Estimates, from a fitted model

# ML-estimated compression modulus [gigapascals]; ML-estimated thermal conductivity λ [W/(cm K)]
Ga2Sn2PbO8 (gallium tin lead oxide), 110 0.023
Ir0.7In0.3 intermetallic, 240 0.10
CuPRu, 170 0.12
Ga4Si2Pd, 90 0.26
Cd0.1Fe0.9O, 160 0.035